compound, symmetry, theory, Young's modulus [GPa]
KAgHfSe3, P21/m, ML-r2SCAN+rVV10, 48
BaPt2Al5, I-4m2, ML-r²SCAN, 117
Au3MnRh4, Pmmm, ML-r²SCAN, 166
SrGaCuPt, #8, ML-r²SCAN, 74
Y2VO6, #136, ML-r²SCAN, 131
Y2BeGa2O7, #113, ML-r²SCAN, 168
RbCuTe3, #14, ML-r²SCAN, 21
LiLa2LuHf2O8F2, #2, ML-r²SCAN, 152
Y2Ag2Pt, #15, ML-r²SCAN, 63
CaAl2C14, Cmm2, ML-r²SCAN, 190
Ti3Pt2Si3, #63, ML-r²SCAN, 206
Sr8As2Mg2O13, #12, ML-r2SCAN+U, 137